HgSe0.6875Te0.3125/AlAs0.375P0.625 heterojunction, pseudomorphic on GaAs(001) by ML-HSE06 with spin–orbit coupling (remark: this method failed a lab check) → valence band offset ΔEv (positive if lower in AlAs0.375P0.625) 1.03 eV
Rh-doped Cu at 700 K by ML-DFT (r2SCAN) → grain boundary segregation free energy -0.13 eV
MgSc4Se7 (Cm) by ML-r²SCAN+rVV10 → estimated band gap 0.78 eV
Pd4ZrSc5 (P4/mmm) by ML-DFT (r2SCAN) → ħω_p 4.48 eV